Estimates for ideal, clean interfaces

| Compound | Method | Remark | Work per unit area to separate the interface into two free surfaces [J/m^2] |
|---|---|---|---|
| NbTe2 (20-1) [C2/m] deposited on FeP2 (010) [Pnnm] | ML-predicted r²SCAN+rVV10 | this method failed a lab check: work of separation | 0.5 |
| ZrCoBi (110) [F-43m] deposited on GeF2 (011) [P212121] | ML-predicted r²SCAN+rVV10 | - | 1.4 |
| Fm-3m HfN(100) on P63/mmc Mo2GaC(10-12) | ML-predicted r²SCAN+rVV10 | - | 2.7 |
| BaNb4O6 (001) [P4/mmm] deposited on OsP2 (101) [Pnnm] | ML-predicted r²SCAN+rVV10 | this method failed a lab check: work of separation | 1.6 |
| WB (001) [I41/amd] deposited on SrAgP (10-12) [P63/mmc] | ML-predicted r²SCAN+rVV10 | this method failed a lab check: work of separation | 1.9 |
| TaSe3 (10-1) [P21/m] deposited on YSF (0001) [P63/mmc] | ML-predicted r²SCAN+rVV10 | this method failed a lab check: work of separation | 0.2 |
| CuAl (001) [C2/m] deposited on LuS (100) [Fm-3m] | ML-predicted r²SCAN+rVV10 | - | 1.9 |
| SrCaGe (100) [Pnma] deposited on Mg4Nb2O9 (0001) [P-3c1] | ML-predicted r²SCAN+rVV10 | - | 1.5 |